Estimates only: a machine-learned model predicted what each named method would give, and no value below is a calculation or measurement. Some random noise has been added.

Result for the Zr_i defect at the junction of ErAu and SiGe(110) (remark: an idealized interface), surrogate r²SCAN level, interfacial segregation energy: -3.04 eV.
The surrogate r²SCAN result for the bulk-to-interface transfer energy (dopant energy at the best interface site minus that in the semiconductor) of substitutional gallium on the Si site at the interface of SiGe(001) with an overlayer of ScGe (CrB type) (remark: an idealized interface) is -1.17 eV.
Surrogate r²SCAN predicts the segregation energy (energy change on moving the dopant from inside the semiconductor to its most stable interface site) for the Al_Si substitutional defect at the boundary between Si(001) and a film of Al₂Mg₂O₅ (remark: an idealized interface; a learned potential made the glass) to be about -1.06 eV.
For Hf₀.₆Mg₀.₄O₁.₆ on Si(001) with the Zr_i defect at the interface (remark: an idealized interface; a learned potential made the glass), the interface segregation energy at the surrogate r²SCAN level of theory is about -1.32 eV.
For one chromium atom in an interstitial position at the junction of Re₂P and Si(001) (remark: an idealized interface), surrogate r²SCAN gives the interfacial dopant segregation energy as about -2.44 eV.
For a system consisting of a single sodium interstitial at the junction of Ga and Si(111) (remark: an idealized interface), the surrogate r²SCAN segregation energy (negative when the best interface site is more stable than a site inside the semiconductor) is -1.85 eV.
[surrogate r²SCAN] The segregation energy (dopant energy at the best interface site minus that inside the semiconductor) for an extra tungsten atom between lattice sites at the interface of Si(110) with an overlayer of Er (hcp) (remark: an idealized interface) is -1.87 eV.
Note that the surrogate r²SCAN solute segregation energy (energy with the dopant at its preferred interface site less that with it in the semiconductor) for the Ni_i defect placed at the Ta₂AlC-on-Si(111) interface (remark: an idealized interface) is -1.82 eV.
System: the gold interstitial at the interface of Cr₃Si on SiGe(001) (remark: an idealized interface); functional: surrogate r²SCAN; solute segregation energy (energy with the dopant at its preferred interface site less that with it in the semiconductor): -2.40 eV.
